Estimated by a model fitted to DFT

Within ML-predicted r2SCAN+rVV10, R-3m Bi(01-12) on P3221 SiO2(10-11) (remark: this method failed a lab check: work of separation) is found to have a work of separation of 1 J/m².
I4/mcm Ta5Ge3(110) on Pm-3n Nb3Pt(110) was studied in ML-predicted r2SCAN+rVV10, where its work of separation equals 5.2 J/m².
NdTe(100) [Fm-3m] grown on Zr9S2(001) [I41/amd] was studied in ML-predicted r2SCAN+rVV10, where its work of separation equals 1.8 J/m².
Within ML-predicted r2SCAN+rVV10, Pm-3m Ti3InN(100) on P63/mmc NiSb(10-11) is found to have a work of separation of 3.2 J/m².
Within ML-predicted r2SCAN+rVV10, AgTcO4(001) [I41/a] grown on ZrO2(100) [P42/nmc] is found to have a work of separation of 0.9 J/m².
In(101) on a PbO(001) substrate was studied in ML-predicted r2SCAN+rVV10 (remark: this method failed a lab check: a work of adhesion's change between two substrates), where its work of separation equals 0.4 J/m².
Within ML-predicted r2SCAN+rVV10, CuZn(110) on LaInO3(010) (orthorhombic perovskite structure) (remark: this method failed a lab check: a work of adhesion's change between two substrates) is found to have a work of separation of 2 J/m².
YB4(100) [P4/mbm] grown on Tm(0001) [P63/mmc] was studied in ML-predicted r2SCAN+rVV10, where its work of separation equals 3.1 J/m².
Within ML-predicted r2SCAN+rVV10, ZnS(110) [F-43m] grown on SrO(100) [Fm-3m] is found to have a work of separation of 0.7 J/m².
Pt2Si(112) [I4/mmm] grown on V2MoO8(010) [Cmm2] was studied in ML-predicted r2SCAN+rVV10 (remark: this method failed a lab check: work of separation), where its work of separation equals 1.2 J/m².
BaAg5(10-10) [P6/mmm] grown on PtSi(011) [Pnma] was studied in ML-predicted r2SCAN+rVV10, where its work of separation equals 2.2 J/m².
Within ML-predicted r2SCAN+rVV10, Ti3AlC2(0001) [P63/mmc] grown on Ca4As2O(001) [I4/mmm] (remark: this method failed a lab check: work of separation) is found to have a work of separation of 1.5 J/m².
Fm-3m PrN(100) on C2/c YNbO4(010) was studied in ML-predicted r2SCAN+rVV10, where its work of separation equals 1.1 J/m².
Im-3m Li(110) on P213 RhSi(110) was studied in ML-predicted r2SCAN+rVV10, where its work of separation equals 2.4 J/m².
Mo(100) [Im-3m] grown on TlI(010) [Cmcm] was studied in ML-predicted r2SCAN+rVV10 (remark: this method failed a lab check: work of separation), where its work of separation equals 1.4 J/m².
Within ML-predicted r2SCAN+rVV10, Fm-3m LiBr(110) on Pbca HfO2(010) is found to have a work of separation of 1.3 J/m².